At the ML-r2SCAN+rVV10 level, Bi4Sb3As9S24 (space group Cm) (at 300 K) shows a κL (isotopically pure) of 0.68 W/(m K).

According to ML-r2SCAN+rVV10, CaBa3S4 (space group Cmmm) (at a temperature of 300 K) has a κL (isotopically pure) of 3.8 W/(m K).

At the ML-r2SCAN+U level, Fe3MgGe2O8 (space group R-3m) (at a temperature of 300 K) shows a κL (isotopically pure) of 17.3 W/(m K).

According to ML-DFT (r2SCAN), PtCu2Dy2Ba3O10 (space group Cc) (at a temperature of 300 K) has a κL (isotopically pure) of 2.60 W/(m K).

At the ML-r2SCAN+rVV10 level, Al2SeS2 (space group I41md) (at a temperature of 300 K) shows a κL (isotopically pure) of 5.4 W/(m K).

At the ML-DFT (r2SCAN) level, Be4Se3S (space group Amm2) (at a temperature of 300 K) shows a κL (isotopically pure) of 73 W/(m K).

According to ML-r2SCAN+rVV10, GeSiTe3 (space group C2) (temperature: 300) has a direction-averaged phonon thermal conductivity of the isotopically pure crystal at 300 K from the Boltzmann transport equation with r2SCAN of 0.76 W/(m K).

At the ML-r2SCAN+rVV10 level, Al2SrCa2As4 (space group C2/m) (at a temperature of 300 K) shows a κL (isotopically pure) of 2.83 W/(m K).

According to ML-r2SCAN+rVV10, ErLiS2 (space group R-3m) (at a temperature of 300 K) has a κL (isotopically pure) of 3.3 W/(m K).

At the ML-DFT (r2SCAN) level, VZn2BAs4 (space group I-4) shows a direction-averaged phonon thermal conductivity of the isotopically pure crystal at 300 K from the Boltzmann transport equation with r2SCAN of 17.4 W/(m K).

At the ML-DFT (r2SCAN) level, SnSrBa (space group Pnma) (at a temperature of 300 K) shows a κL (isotopically pure) of 1.10 W/(m K).

According to ML-r2SCAN+rVV10, InSmSrBaS5 (space group Cmc21) has a direction-averaged phonon thermal conductivity of the isotopically pure crystal at 300 K from the Boltzmann transport equation with r2SCAN of 1.75 W/(m K).

At the ML-r2SCAN+U level, FeAlF6 (space group R-3) (at a temperature of 300 K) shows a κL (isotopically pure) of 9.6 W/(m K).

According to ML-DFT (r2SCAN), Zn2SrN2 (space group P-3m1) (at a temperature of 300 K) has a κL (isotopically pure) of 8.5 W/(m K).

At the ML-DFT (r2SCAN) level, Pd2Ca3O6 (space group C2/c) (at a temperature of 300 K) shows a κL (isotopically pure) of 5.1 W/(m K).

At the ML-r2SCAN+rVV10 level, MgAg2SiTe4 (space group I-4) shows a direction-averaged phonon thermal conductivity of the isotopically pure crystal at 300 K from the Boltzmann transport equation with r2SCAN of 0.84 W/(m K).

At the ML-DFT (r2SCAN) level, AlGaAg2Te4S (space group C2/m) (temperature: 300) shows a direction-averaged phonon thermal conductivity of the isotopically pure crystal at 300 K from the Boltzmann transport equation with r2SCAN of 0.74 W/(m K).

At the ML-r2SCAN+rVV10 level, AgScTeSe (space group Cmm2) (at a temperature of 300 K) shows a κL (isotopically pure) of 1.01 W/(m K).

At the ML-DFT (r2SCAN) level, CdP2 (cadmium diphosphide) (space group Pna21) (at a temperature of 300 K) shows a κL (isotopically pure) of 8.9 W/(m K).

According to ML-DFT (r2SCAN), La2S3 (lanthanum sesquisulfide) (space group Fddd) has a direction-averaged phonon thermal conductivity of the isotopically pure crystal at 300 K from the Boltzmann transport equation with r2SCAN of 2.79 W/(m K).

At the ML-DFT (r2SCAN) level, Ga3CuSb2Se2 (space group P-4m2) (at a temperature of 300 K) shows a κL (isotopically pure) of 8.9 W/(m K).

At the ML-DFT (r2SCAN) level, Hf2Sr2BaO7 (space group I41/amd) (at a temperature of 300 K) shows a κL (isotopically pure) of 2.69 W/(m K).

According to ML-r2SCAN+rVV10, AlCdSbSe (space group R3m) has a direction-averaged phonon thermal conductivity of the isotopically pure crystal at 300 K from the Boltzmann transport equation with r2SCAN of 8.8 W/(m K).

According to ML-DFT (r2SCAN), Al2Mg2LiPTe4 (space group C2) has a direction-averaged phonon thermal conductivity of the isotopically pure crystal at 300 K from the Boltzmann transport equation with r2SCAN of 7.4 W/(m K).